Machine-learning estimates, not calculations

{"formula": "beta-Ga2O3", "case": "V_O-Li_i pair", "xc": "ML-predicted HSE06", "binding energy (positive if they attract) (v_O(+2) + Li_i(+1) → v_O–Li_i(+3)) [eV]": -0.56}
{"formula": "alpha-quartz SiO2", "case": "Fe_Si-V_Si pair", "xc": "ML-estimated HSE06", "binding energy (positive if they attract) (Fe_Si(-1) + v_Si(-1) → Fe_Si–v_Si(-2)) [eV]": 1.68}